monoclinic copper mercury aluminum sulfide (Cu2HgAl2S5) in Cm, No. 8, interstitial hydrogen atom by ML-HSE06 (remark: further charges may be stable) -> charge-state transition level (0/1+) referenced to the VBM 1.06 eV
Cd2MgSe2S in Fdd2, Tm on Cd's site by ML-DD-RSH-CAM (remark: further charges may be stable; 4f levels left out) -> charge-state transition level (0/1+) referenced to the VBM 2.93 eV
cubic BaSi2PtSe7 in Fm-3m, No. 225, selenium-site vacancy by ML-DD-RSH-CAM (remark: further charges may be stable) -> charge-state transition level (0/1+) referenced to the VBM 0.86 eV
orthorhombic TaSrK2O4F in Pnma, No. 62, fluorine-site vacancy by ML-DD-RSH-CAM (remark: further charges may be stable) -> charge-state transition level (0/1+) referenced to the VBM 5.81 eV
GaAlO3 in Pna21, Co on Ga's site by ML-r²SCAN with HSE06 band edges (remark: further charges may be stable) -> charge-state transition level (0/1+) referenced to the VBM 1.39 eV
tetragonal Ga3AgAs2Se2 in P-4m2, No. 115, strontium atom occupying a silver lattice site by ML-HSE06 (remark: further charges may be stable) -> charge-state transition level (0/1+) referenced to the VBM 0.97 eV
rhombohedral Al2SrSb2O7 in R32, No. 155, tin atom occupying an antimony lattice site by ML-r²SCAN with HSE06 band edges (remark: further charges may be stable) -> charge-state transition level (0/1+) referenced to the VBM 1.05 eV
Nd3PS3 in R3c, interstitial Nd by ML-HSE06 (remark: further charges may be stable; 4f levels left out) -> charge-state transition level (0/1+) referenced to the VBM 1.51 eV
BeGeN2 in Pna21, N vacancy by ML-HSE06 (remark: further charges may be stable) -> charge-state transition level (0/1+) referenced to the VBM 3.22 eV
orthorhombic ordered Cd0.5Zn0.5Te in Pmn21, No. 31, holmium atom occupying a cadmium lattice site by ML-HSE06 (remark: further charges may be stable; 4f levels left out) -> charge-state transition level (0/1+) referenced to the VBM 1.76 eV
orthorhombic lanthanum manganese nitride (LaMnN2) in Pmmn, No. 59, nitrogen-site vacancy by ML-DD-RSH-CAM (remark: further charges may be stable) -> charge-state transition level (0/1+) referenced to the VBM 1.06 eV
monoclinic Ba3PO4N in P21/c, No. 14, oxygen-site vacancy by ML-r²SCAN+rVV10 with HSE06 band edges (remark: further charges may be stable) -> charge-state transition level (0/1+) referenced to the VBM 1.92 eV
monoclinic YBS3O12 in C2/c, No. 15, antimony atom occupying an oxygen lattice site by ML-HSE06 (remark: further charges may be stable) -> charge-state transition level (0/1+) referenced to the VBM 3.50 eV
cubic Sr4Sb6O19 in I23, No. 197, oxygen-site vacancy by ML-DD-RSH-CAM (remark: further charges may be stable) -> charge-state transition level (0/1+) referenced to the VBM 4.48 eV
cubic ordered InAs0.875P0.125 in F-43m, No. 216, phosphorus antisite on the indium site by ML-HSE06 (remark: further charges may be stable) -> charge-state transition level (0/1+) referenced to the VBM 0.54 eV
rhombohedral Zr2O3 (zirconium sesquioxide) in R-3, No. 148, oxygen-site vacancy by ML-r²SCAN+rVV10 with HSE06 band edges (remark: further charges may be stable) -> charge-state transition level (0/1+) referenced to the VBM 0.20 eV